# Predictions of a model fitted to DFT for known or invented materials

According to ML-r²SCAN, Ag as a dilute alloying solute in Re (rhenium) (P63/mmc) has a dissolution energy from the elemental solute of 1.84 eV.